Machine-learning estimates, not calculations

Formula, Space group, Case, Method, Remark, Result
m-HfO2, -, La_Hf–K_i, ML-predicted HSE06 hybrid DFT, -, "Eb (La_Hf′ + K_i′ -> (La_Hf–K_i)′′, > 0 is attractive) 0.14 eV"
alpha-quartz GeO2, P3121, Ba on Ge's site next to Mg on Ge's site, surrogate HSE06 hybrid DFT, shallow levels aren't counted, (2−/−) CTL above the VBM 3.32 eV
hexagonal La2O3, -, Hf_La–Sn_La, estimated HSE06 hybrid DFT, -, "Eb (Hf_La^• + Sn_La′′′ -> (Hf_La–Sn_La)′′, > 0 is attractive) 0.67 eV"
diamond cubic Si, No. 227, Au_Si–Cu_i, surrogate HSE06 hybrid DFT, -, "Eb (Au_Si′ + Cu_i^× -> (Au_Si–Cu_i)′, > 0 is attractive) 1.16 eV"